Surrogate-model predictions

| crystal | theory | remark | work of separation [J/m2] |
|---|---|---|---|
| Fm-3m ThSe(100)/P6_3/mmc MoSe2(0001) junction | ML-estimated r²SCAN+rVV10 | this method failed a lab check: work of separation | 0.51 |
| Pm-3m LuPd(110)/P3_121 GeO2(10-10) junction | ML-estimated r²SCAN+rVV10 | this method failed a lab check: work of separation | 3.78 |